Task: estimate the ML-r2SCAN and HSE06 result for Ba₄P₂O (No. 14).
Answer: static dielectric constant κ 27.7

Q: What does ML-r2SCAN+rVV10 give for CuTe₆PPt₃ (No. 44)?
A: The formation energy per atom is -0.26 eV/atom.